{"compound": "Sc4NSe5", "space_group": "C2/m", "method": "ML-r2SCAN", "solar absorptance of an opaque sample [%]": 70.8}
{"compound": "BeTe(100)/ZnSiO3(100)", "method": "ML-r²SCAN+rVV10 with HSE06 band edges", "conduction band lineup (BeTe measured from ZnSiO3) [eV]": 0.60}